Output of a DFT surrogate for known or invented materials

1L-WSi$_{2}$N$_{4}$/titanium ditelluride interface by ML-r2SCAN+rVV10 => unrelaxed work of separation 0.3 J/m²
1L-GaTe/cadmium (0001) interface by ML-r2SCAN+rVV10 => unrelaxed work of separation 0.3 J/m²
1L-TiS$_{3}$/bismuth (0001) interface by ML-r2SCAN+rVV10 => unrelaxed work of separation 0.4 J/m²
monolayer SnSe on Pb(111) by ML-r2SCAN+rVV10 => unrelaxed work of separation 0.5 J/m²
1L-GeS/hafnium ditelluride interface by ML-r2SCAN+rVV10 => unrelaxed work of separation 0.3 J/m²
1L-BiOBr/aluminum (111) interface by ML-r2SCAN+rVV10 => unrelaxed work of separation 0.3 J/m²
1L-GaTe/indium (001) interface by ML-r2SCAN+rVV10 => unrelaxed work of separation 0.3 J/m²
1L-phosphorene/rhenium (0001) interface by ML-r2SCAN+rVV10 => unrelaxed work of separation 3.8 J/m²
1L-α-In$_{2}$Se$_{3}$ (octahedral indium down)/silver (111) interface by ML-r2SCAN+rVV10 => unrelaxed work of separation 0.9 J/m²
1L-arsenene/gold (110) interface by ML-r2SCAN+rVV10 => unrelaxed work of separation 1.0 J/m²
1L-GaS/zirconium carbide (100) interface by ML-r2SCAN+rVV10 => unrelaxed work of separation 0.5 J/m²
1L-ZrS$_{2}$/titanium nitride (100) interface by ML-r2SCAN+rVV10 => unrelaxed work of separation 1.1 J/m²
monolayer SnS2 on TiN(110) by ML-r2SCAN+rVV10 => unrelaxed work of separation 4.4 J/m²
1L-GaS/molybdenum disilicide (110) interface by ML-r2SCAN+rVV10 => unrelaxed work of separation 0.6 J/m²
monolayer SnS2 on Ti2CCl2 by ML-r2SCAN+rVV10 => unrelaxed work of separation 0.2 J/m²
1L-ZrNCl/iridium (100) interface by ML-r2SCAN+rVV10 => unrelaxed work of separation 0.4 J/m²
monolayer MoS2 on Nb(100) by ML-r2SCAN+rVV10 => unrelaxed work of separation 3.2 J/m²
1L-MoSSe (S side down)/thallium (10-10) interface by ML-r2SCAN+rVV10 => unrelaxed work of separation 0.5 J/m²
1L-MoS$_{2}$/arsenic (0001) interface by ML-r2SCAN+rVV10 => unrelaxed work of separation 0.3 J/m²
monolayer ZrNCl on PtTe by ML-r2SCAN+rVV10 => unrelaxed work of separation 0.2 J/m²
1L-h-BN/zirconium silicon selenide interface by ML-r2SCAN+rVV10 => unrelaxed work of separation 0.3 J/m²
monolayer BiOI on Re(0001) by ML-r2SCAN+rVV10 => unrelaxed work of separation 0.7 J/m²
monolayer PdSe2 on Zr(10-10) by ML-r2SCAN+rVV10 => unrelaxed work of separation 6.3 J/m²
1L-PtTe$_{2}$/niobium disulfide interface by ML-r2SCAN+rVV10 => unrelaxed work of separation 0.4 J/m²
1L-α-In$_{2}$Se$_{3}$ (tetrahedral indium down)/antimony (01-12) interface by ML-r2SCAN+rVV10 => unrelaxed work of separation 0.3 J/m²
1L-GeS/niobium nitride (100) interface by ML-r2SCAN+rVV10 => unrelaxed work of separation 1.7 J/m²
monolayer SnS2 on Cu3Au(111) by ML-r2SCAN+rVV10 => unrelaxed work of separation 1.3 J/m²
1L-arsenene/zirconium silicon sulfide interface by ML-r2SCAN+rVV10 => unrelaxed work of separation 0.3 J/m²
1L-WSi$_{2}$N$_{4}$/PdBi$_{2}$ interface by ML-r2SCAN+rVV10 => unrelaxed work of separation 0.3 J/m²
1L-BiOCl/zinc (10-10) interface by ML-r2SCAN+rVV10 => unrelaxed work of separation 0.3 J/m²
1L-WSSe (Se side down)/iron (110) interface by ML-r2SCAN+rVV10 => unrelaxed work of separation 1.2 J/m²